# ML estimates for real and hypothetical materials

## TaIr on diamond(111)
ML-r2SCAN with HSE06 band edges results
remark: this method failed a lab check
ΦBn: 4.23 eV

## ErZn12 on AlGaN2(0001)
ML-r2SCAN with HSE06 band edges results
remark: this method failed a lab check; 4f levels left out
ΦBn: 1.86 eV

## WB/AlAs(110) metal-semiconductor junction
ML-r2SCAN with HSE06 band edges results
remark: this method failed a lab check
ΦBn: 0.70 eV

## TiC on β-Ga2O3(001)
ML-r2SCAN with HSE06 band edges results
remark: this method failed a lab check
ΦBn: -0.07 eV

## Mo5Si3/AlN(0001) metal-semiconductor junction
ML-r2SCAN with HSE06 band edges results
remark: this method failed a lab check
ΦBn: 2.44 eV

## Pt2Ge/CdS(0001) metal-semiconductor junction
ML-r2SCAN with HSE06 band edges results
remark: this method failed a lab check
ΦBn: 0.55 eV

## ScSe/Ge(001) metal-semiconductor junction
ML-r2SCAN with HSE06 band edges results
remark: this method failed a lab check
ΦBn: 0.59 eV

## HfPd3/Si(001) metal-semiconductor junction
ML-r2SCAN with HSE06 band edges results
remark: this method failed a lab check
ΦBn: 0.55 eV

## AuSn/InAlAs2(110) metal-semiconductor junction
ML-r2SCAN with HSE06 band edges results
remark: this method failed a lab check
ΦBn: 0.68 eV

## NiAs2/H-terminated diamond(111) metal-semiconductor junction
ML-r2SCAN with HSE06 band edges results
remark: this method failed a lab check
ΦBn: 4.86 eV

## Gd5Si3/Ge(111) metal-semiconductor junction
ML-r2SCAN with HSE06 band edges results
remark: this method failed a lab check; 4f levels left out
ΦBn: 0.41 eV

## LuSi/AlN(10-10) metal-semiconductor junction
ML-r2SCAN with HSE06 band edges results
remark: this method failed a lab check
ΦBn: 2.49 eV

## Ta2Co/N-terminated diamond(001) metal-semiconductor junction
ML-r2SCAN with HSE06 band edges results
remark: this method failed a lab check
ΦBn: 3.42 eV

## Mn5Si3 on 3C-SiC(001)
ML-r2SCAN with HSE06 band edges results
remark: this method failed a lab check
ΦBn: 0.35 eV

## TiNi2Ga/AlGaN2(10-10) metal-semiconductor junction
ML-r2SCAN with HSE06 band edges results
remark: this method failed a lab check
ΦBn: 1.61 eV

## Mo3Ga/CdS(0001) metal-semiconductor junction
ML-r2SCAN with HSE06 band edges results
remark: this method failed a lab check
ΦBn: -0.04 eV

## Zr2Ga on Ge(001)
ML-r2SCAN with HSE06 band edges results
remark: this method failed a lab check
ΦBn: 0.45 eV

## NbAl3/O-terminated diamond(001) metal-semiconductor junction
ML-r2SCAN with HSE06 band edges results
remark: this method failed a lab check
ΦBn: 3.14 eV

## Ti4P3/3C-SiC(001) metal-semiconductor junction
ML-r2SCAN with HSE06 band edges results
remark: this method failed a lab check
ΦBn: 0.35 eV

## NiBi2 on InGaP2(110)
ML-r2SCAN with HSE06 band edges results
remark: this method failed a lab check
ΦBn: 0.91 eV

## Er2Pt/6H-SiC(000-1) metal-semiconductor junction
ML-r2SCAN with HSE06 band edges results
remark: this method failed a lab check; 4f levels left out
ΦBn: 1.53 eV

## V3B2 on GaSb(001)
ML-r2SCAN with HSE06 band edges results
remark: this method failed a lab check
ΦBn: 0.44 eV

## Hf2Ni/β-Ga2O3(010) metal-semiconductor junction
ML-r2SCAN with HSE06 band edges results
remark: this method failed a lab check
ΦBn: 0.06 eV

## Hf5Si3/CdTe(110) metal-semiconductor junction
ML-r2SCAN with HSE06 band edges results
remark: this method failed a lab check
ΦBn: -0.05 eV

## AuAl2/GaN(10-10) metal-semiconductor junction
ML-r2SCAN with HSE06 band edges results
remark: this method failed a lab check
ΦBn: 0.84 eV

## V/F-terminated diamond(001) metal-semiconductor junction
ML-r2SCAN with HSE06 band edges results
remark: this method failed a lab check
ΦBn: 0.90 eV

## Ta2B/InP(110) metal-semiconductor junction
ML-r2SCAN with HSE06 band edges results
remark: this method failed a lab check
ΦBn: 0.29 eV

## Hf5Si3/3C-SiC(110) metal-semiconductor junction
ML-r2SCAN with HSE06 band edges results
remark: this method failed a lab check
ΦBn: 0.46 eV

## Pd2Ge/Si(110) metal-semiconductor junction
ML-r2SCAN with HSE06 band edges results
remark: this method failed a lab check
ΦBn: 0.58 eV

## Pd5In3/β-Ga2O3(-201) metal-semiconductor junction
ML-r2SCAN with HSE06 band edges results
remark: this method failed a lab check
ΦBn: 0.85 eV

## Ag3In/Cd2SeTe(110) metal-semiconductor junction
ML-r2SCAN with HSE06 band edges results
remark: this method failed a lab check
ΦBn: 0.03 eV

## TiGa3/GaAs(110) metal-semiconductor junction
ML-r2SCAN with HSE06 band edges results
remark: this method failed a lab check
ΦBn: 0.59 eV